Estimated by a model fitted to DFT

Formula, Space group, System, Functional, Remark, Result
HfO2, Pca21, complex of the Lu_Hf substitutional defect and W occupying one Hf site at nearest-neighbour separation, ML-estimated HSE06, shallow levels aren't counted, thermodynamic -1/-2 level above the valence band 4.98 eV
4H-SiC, -, Ba at a Si site next to Sb replacing a Si atom, surrogate HSE06, shallow levels aren't counted, transition level above valence band (+2/+1) 0.23 eV